Surrogate-model predictions

## fcc Pt (111)/cubic FeNi3 (100) stack
surrogate r2SCAN+rVV10 results
work of separation: 5.38 J/m²

## trigonal CaZn2P2 (0001)/rhombohedral Bi2Te3 (0001) stack
surrogate r2SCAN+rVV10 results
work of separation: 0.39 J/m²